Estimates for ideal, clean interfaces

Within surrogate r2SCAN+rVV10, Pnma BaCu2Se2(100) on Fm-3m PbS(100) is found to have a work of separation of 0.9 J m⁻².
Fm3̄m InTe(100) covered by Cmcm VB(010) was studied in surrogate r2SCAN+rVV10, where its work of separation equals 2.3 J m⁻².
Fm3̄m TiN(100) covered by Fd3̄m LaMg₂(110) was studied in surrogate r2SCAN+rVV10, where its work of separation equals 1.6 J m⁻².
P3̄m1 Ti₂O(101̄0) covered by P6₂22 NbSi₂(101̄0) was studied in surrogate r2SCAN+rVV10, where its work of separation equals 5.1 J m⁻².
P6̄m2 InSe(0001) covered by R3̄m NaErS₂(0001) was studied in surrogate r2SCAN+rVV10, where its work of separation equals 0.2 J m⁻².
I4̄2m Ag₂ZnSnS₄(001) covered by P6₃/mmc TiSe(101̄0) was studied in surrogate r2SCAN+rVV10 (remark: this method failed a lab check: work of separation), where its work of separation equals 0.4 J m⁻².
Within surrogate r2SCAN+rVV10, CuZn(110) on SrF2(110) (fluorite structure) (remark: this method failed a lab check: a work of adhesion's change between two substrates) is found to have a work of separation of 0.4 J m⁻².
Within surrogate r2SCAN+rVV10, P6₃/mmc Zr(101̄0) covered by I4/mmm TiAl₃(112) is found to have a work of separation of 3.3 J m⁻².